Surrogate-model predictions for possibly hypothetical materials (not first-principles results).

When Ba₂PdV in Cmmm is calculated with ML-r2SCAN+rVV10, the transport spin polarization is -5 %.

We ran ML-r2SCAN on Hg₁₂CuGa₃ in P4/mmm and found that its transport spin polarization is 13 %.

When Ni₃Pt₂S₂ in Pm is calculated with ML-r2SCAN, the transport spin polarization is 14 %.

When La15Mn8Ga20Pd12 in C2 is calculated with ML-r2SCAN, the transport spin polarization is 4 %.

When Co₂HfPb in Fm3̄m is calculated with ML-r2SCAN, the transport spin polarization is 98 %.

We ran ML-r2SCAN on FeIr₆Al₂ in C2/m and found that its transport spin polarization is 6 %.

We ran ML-r2SCAN on Ga₁₁Cu₄Si₆ in C2/m and found that its transport spin polarization is 6 %.

We ran ML-r2SCAN on Sc₂Zn₁₃Co₄Pd in C2/c and found that its transport spin polarization is 43 %.

We ran ML-r2SCAN on CrIr₂Pt₈ in C2/m and found that its transport spin polarization is 3 %.

When MgCu₂Ag in Fm3̄m is calculated with ML-r2SCAN, the transport spin polarization is 22 %.

When VCrNiRh in Pmmm is calculated with ML-r2SCAN, the transport spin polarization is -24 %.

When Al₂V₉Fe₂Cu₉Ir₂ in Pm is calculated with ML-r2SCAN, the transport spin polarization is -2 %.

We ran ML-r2SCAN on Pd₄Pt₄Cu in I4/mmm and found that its transport spin polarization is 11 %.

We ran ML-r2SCAN on ZrNb4Ru5 in P4/mmm and found that its transport spin polarization is 8 %.

We ran ML-r2SCAN on Ho2ZrRu2Si3 in Cmcm (remark: 4f moments left out) and found that its transport spin polarization is 12 %.

We ran ML-r2SCAN on NiRh₅Ga₄ in P4/mmm and found that its transport spin polarization is 35 %.

We ran ML-r2SCAN on W₂Co₃Ru in R3̄m and found that its transport spin polarization is 7 %.

When MnZr₄Te₈ in C2/m is calculated with ML-r2SCAN+rVV10, the transport spin polarization is -18 %.

We ran ML-r2SCAN+U on Ca₂Cr₃Fe₈Cu₃O₂₄ in Im3̄ and found that its transport spin polarization is 94 %.

We ran ML-r2SCAN+U on FeSnHfO₆ in P3̄1c and found that its transport spin polarization is 100 %.

When Cr₃Mo₈Se₂₄ in Pbam is calculated with ML-r2SCAN+U, the transport spin polarization is -5 %.

When MgFe₁₄Zn in Cmmm is calculated with ML-r2SCAN, the transport spin polarization is 73 %.

We ran ML-r2SCAN+rVV10 on Sr₆V₂PO in P2₁/c and found that its transport spin polarization is -16 %.

When Ba3MnFe2O9 in P-3m1 is calculated with ML-r2SCAN+U, the transport spin polarization is 81 %.